ML estimates for known or invented materials.

Q: What does ML-r²SCAN give for BaSrF<sub>4</sub> (I4<sub>1</sub>/amd)?
A: The static dielectric constant is 7.2.

Task: estimate the ML-r²SCAN result for Cs<sub>2</sub>PO<sub>3</sub>F (Pnma).
Answer: static dielectric constant 6.7

Task: estimate the ML-r²SCAN result for RbBaNaSnF<sub>8</sub> (Pmma).
Answer: static dielectric constant 7.4

Task: estimate the ML-r²SCAN and HSE06 result for Gd<sub>3</sub>MnGaS<sub>7</sub> (P6<sub>3</sub>).
Answer: static dielectric constant 16.4

Q: What does ML-r²SCAN+U, with HSE06's ε∞ give for ZnSb<sub>2</sub>O<sub>6</sub> (Pbcn)?
A: The static dielectric constant is 12.1.

Q: What does ML-r²SCAN, with HSE06's ε∞ give for CuNi<sub>3</sub>BiSO<sub>8</sub> (P2/c)?
A: The static dielectric constant is 14.4.

Task: estimate the ML-r²SCAN result for Cu2MgSiTeSe3 (Cm).
Answer: static dielectric constant 9.7

Q: What does ML-r²SCAN and PBEsol+U give for CoInAs<sub>4</sub>S<sub>8</sub> (F-43m)?
A: The static dielectric constant is 41.6.

Q: What does ML-r²SCAN and HSE06 give for GdOF (P4/nmm)?
A: The static dielectric constant is 14.5.

Task: estimate the ML-r²SCAN result for Sr<sub>3</sub>MoN<sub>4</sub> (C2/c).
Answer: static dielectric constant 12.8

Task: estimate the ML-r²SCAN and HSE06 result for InGaHfF<sub>6</sub> (C2).
Answer: static dielectric constant 15.2

Q: What does ML-r²SCAN+U and HSE06 give for Bi<sub>12</sub>FeO<sub>20</sub> (I222)?
A: The static dielectric constant is 47.8.